# Machine-learning estimates for real and hypothetical materials

Crystal & Method & Remark & Electron barrier [eV] \\
\hline
1T-TaS2–1L-WSi2N4 interface & ML-r²SCAN+rVV10 with HSE06 band edges & this method failed a lab check & 2.2 \\
Mo(110)–1L-HfS2 interface & ML-r²SCAN+rVV10 with HSE06 band edges & this method failed a lab check & 0.4 \\
monolayer SnS on ZrSiTe & ML-r²SCAN+rVV10 with HSE06 band edges & this method failed a lab check & 1.7 \\
monolayer antimonene on Ag(110) & ML-r²SCAN+rVV10 with HSE06 band edges & this method failed a lab check & 0.6 \\